# Values estimated by a neural network for known or invented materials (not calculations)

ML-r²SCAN gives Ba3Sc4O9 (No. 9) a mean lattice thermal conductivity with one isotope of each element at 300 K by the Boltzmann equation in r2SCAN of 1.8 W/(m K).